Estimates from a network trained on simulations (not simulated directly)

tetragonal GaBe2CuSe4 [I-4]; ML-r²SCAN+rVV10 (remark: without LO-TO splitting); top zone-centre optical mode: 515 1/cm
orthorhombic Cr4Ba7O19 [C2221]; ML-r²SCANh (remark: without LO-TO splitting); top zone-centre optical mode: 939 1/cm
rhombohedral ZnAs2 [R3m]; ML-r²SCAN+rVV10 (remark: without LO-TO splitting); top zone-centre optical mode: 282 1/cm
orthorhombic TiNBr [Pmmn]; ML-r²SCAN+rVV10 (remark: without LO-TO splitting); top zone-centre optical mode: 663 1/cm
monoclinic MgSm2GeO6 [P21/c]; ML-HSE06 (remark: without LO-TO splitting); top zone-centre optical mode: 700 1/cm
monoclinic SnZnNa2O4 [P2/m]; ML-r²SCAN (remark: without LO-TO splitting); top zone-centre optical mode: 584 1/cm
orthorhombic BiRhLa3 [Cmcm]; ML-r²SCAN (remark: without LO-TO splitting); top zone-centre optical mode: 140 1/cm
hexagonal ZnBaGeO4 [P63]; ML-r²SCAN (remark: without LO-TO splitting); top zone-centre optical mode: 819 1/cm
orthorhombic Al2MgSiAs4 [Pmc21]; ML-r²SCAN (remark: without LO-TO splitting); top zone-centre optical mode: 414 1/cm
monoclinic Si3Se5S [Pm]; ML-r²SCAN+rVV10 (remark: without LO-TO splitting); top zone-centre optical mode: 563 1/cm
CrScWO6 [P42nm]; ML-r²SCAN+U (remark: without LO-TO splitting); top zone-centre optical mode: 856 1/cm
triclinic Al2Li8S7 [P-1]; ML-r²SCAN+rVV10 (remark: without LO-TO splitting); top zone-centre optical mode: 535 1/cm
orthorhombic Mo5N4 [Pmmn]; ML-r²SCAN (remark: without LO-TO splitting); top zone-centre optical mode: 642 1/cm
rhombohedral Hf2ScKO6 [R-3]; ML-PBE0 (remark: without LO-TO splitting); top zone-centre optical mode: 700 1/cm
Co6NbO8 [Fm-3m]; ML-r²SCAN+U (remark: without LO-TO splitting); top zone-centre optical mode: 679 1/cm
rhombohedral K3SbTe4 [R3c]; ML-r²SCAN+rVV10 (remark: without LO-TO splitting); top zone-centre optical mode: 193 1/cm
Ti3Ru2Pd [P4/mmm]; ML-r²SCAN (remark: without LO-TO splitting); top zone-centre optical mode: 290 1/cm
Ca5Mg5Ge2P4 [Cmmm]; ML-r²SCANh (remark: without LO-TO splitting); top zone-centre optical mode: 364 1/cm
monoclinic AuBS2 [C2/c]; ML-r²SCAN+rVV10 (remark: without LO-TO splitting); top zone-centre optical mode: 772 1/cm
tetragonal CoZn3Sr3Ge6C [P4/nmm]; ML-r²SCAN (remark: without LO-TO splitting); top zone-centre optical mode: 515 1/cm
triclinic W3In2HfO14 [P1]; ML-HSE06 (remark: without LO-TO splitting); top zone-centre optical mode: 981 1/cm
tetragonal AlMg2LiTe4 [I-4]; ML-r²SCAN (remark: without LO-TO splitting); top zone-centre optical mode: 341 1/cm
CaV2Si2 [I4/mmm]; ML-r²SCAN (remark: without LO-TO splitting); top zone-centre optical mode: 385 1/cm
monoclinic URb3Cl6 [P21/c]; ML-r²SCAN+U (remark: without LO-TO splitting); top zone-centre optical mode: 238 1/cm
CaEuFeNbO6 [F-43m]; ML-r²SCAN+U (remark: without LO-TO splitting); top zone-centre optical mode: 803 1/cm
triclinic Cu2ZrP2 [P-1]; ML-r²SCAN (remark: without LO-TO splitting); top zone-centre optical mode: 375 1/cm
Ca2FeSbO6 [P21/c]; ML-r²SCAN (remark: without LO-TO splitting); top zone-centre optical mode: 732 1/cm
triclinic Rb2CsSi3Se9 [P-1]; ML-r²SCAN+rVV10 (remark: without LO-TO splitting); top zone-centre optical mode: 496 1/cm
monoclinic MoWSrO7 [P21/c]; ML-r²SCAN (remark: without LO-TO splitting); top zone-centre optical mode: 1003 1/cm
ScPS4 [I41/acd]; ML-r²SCAN (remark: without LO-TO splitting); top zone-centre optical mode: 601 1/cm
trigonal Mg2B2O5 [P31]; ML-r²SCAN (remark: without LO-TO splitting); top zone-centre optical mode: 1361 1/cm
Na2FeGeS4 [I-4]; ML-r²SCAN (remark: without LO-TO splitting); top zone-centre optical mode: 370 1/cm